# Neural-network predictions for known or invented materials (not calculations)

With ML-r²SCAN, we obtain for Rb3BaBi(P2O7)2 (space group P21) a modulus of rigidity of 19.5 GPa.
Calculations on DyY3Ti4O14 (dysprosium yttrium titanium oxide) (space group No. 55) with ML-PBEsol+U yield an εs of 94.
Calculations on the Ti-Ru-Al compound Ti2RuAl3 (space group No. 194) with ML-r²SCAN yield an estimated VBM–CBM gap of 0.00 eV.
With ML-r²SCAN, we obtain for SrSc2O4 (strontium scandium oxide) (space group No. 60) an isotropic average of the lattice thermal conductivity tensor at 300 K without isotopic disorder (phonon Boltzmann equation, r2SCAN meta-GGA) of 6.8 W/m·K.
Calculations on a-SiO2/a-HfO2 (oxide layer: 50% Ce + 50% Dy) with ML-r²SCAN (remark: a learned potential made the glass; this method failed a lab check; the HfO2 is largely crystalline) yield a threshold-voltage change (ΔVTH) of -0.445 V.
With ML-r2SCAN+rVV10, we obtain for PbInSeI (space group No. 15) a hole effective mass mh* of 0.219 m0.
With ML-r2SCAN+rVV10, we obtain for CsLiGa2Br8 (cesium lithium gallium bromide) (space group No. 148) a me* of 0.48 m0.
Calculations on an isolated Cr solute atom in Hf (space group No. 194) with ML-r²SCAN yield a heat of solution ΔH_sol from the pure element of 0.82 eV.
With ML-r²SCAN, we obtain for the (211) surface of PbTi2O5 (lead titanium oxide) (space group No. 55) a valence band maximum below the vacuum level of 6.22 eV.
With ML-r2SCAN+rVV10, we obtain for Bi2O3F3 (space group Cm) a bulk modulus K of 60 GPa.
With ML-r2SCAN+rVV10, we obtain for Hf3Te2(001) [I4/mmm] on top of Lu(0001) [P63/mmc], fit 2 (remark: this method failed a lab check) an ideal work of separation of 1.58 J m⁻².
Calculations on TaV2Ge6 (space group C222) with ML-r²SCAN yield an electron-phonon resistivity at 300 K of 54 μΩ-cm.
Calculations on amorphous zirconium niobium hafnium oxide (Zr0.49Nb0.26Hf0.25O2.13) with ML-r2SCAN+rVV10 (remark: a learned potential made the glass) yield an E of 125 GPa.
Calculations on a GaN/In0.3125Al0.4375Ga0.25N heterostructure, (0001) orientation, at the in-plane lattice constant of AlN with ML-HSE06 + SOC (remark: this method failed a lab check) yield a VBM of GaN relative to In0.3125Al0.4375Ga0.25N of -0.16 eV.
Calculations on Rb4Cu3Br (space group P4/mmm) with ML-r²SCAN yield an estimated VBM–CBM gap of 0.12 eV.
Calculations on the La-In-Al compound La3In2Al4 (space group No. 1) with ML-r²SCAN yield an estimated VBM–CBM gap of 0.00 eV.